Estimates, from a fitted model

# ML-estimated band-gap energy [eV]; ML-estimated formation enthalpy [eV/atom]; ML-estimated incompressibility [GPa]; ML-estimated volume per atom [Å³]; ML-estimated thermal conductivity [W/m·K]
PtSe | 0.76, -0.32, 104, 20.7, 11.3
TbAs0.75Sb0.25O3 | 3.28, -2.70, 97, 14.56, 1.76
Mg0.74Mn0.26SiN2 (Pna2_1) | 4.37, -1.30, 175, 11.01, 9.8
Ge0.36TePb0.64 | 0.43, -0.31, 35.2, 31.4, 0.85
Mg0.3Zn0.7WO4 | 3.89, -2.26, 156, 11.15, 2.76
NaIn(GeSe3)2 | 2.23, -0.60, 25.9, 26.8, 0.84
RbYBe2Zn2Te6 | 1.80, -0.85, 27.7, 29.0, 1.07
NaLi2As | 1.76, -0.71, 30.7, 18.28, 3.41